Estimates, from a fitted model

Properties of germanium dichloride (GeCl$_{2}$)
ML-estimated ionization energy: 6.41 eV